ML estimates for real and hypothetical materials (not first-principles results).

ML-r2SCAN+rVV10 gives amorphous Al74Mo15Hf11 oxide (remark: a learned potential made the glass) a formation energy of -3.11 eV atom⁻¹. ML-r2SCAN+rVV10 predicts that non-crystalline P0.44Se0.3Ge0.15Sb0.11 (remark: a learned potential made the glass) has a formation energy of 0.01 eV atom⁻¹. ML-r2SCAN+rVV10 predicts that non-crystalline B0.59Ba0.41O1.3 (remark: a learned potential made the glass) has a formation energy of -2.91 eV atom⁻¹. ML-r2SCAN+rVV10 gives non-crystalline Ta0.7Sb0.13P0.09Se0.08 (remark: a learned potential made the glass) a formation energy of -0.17 eV atom⁻¹.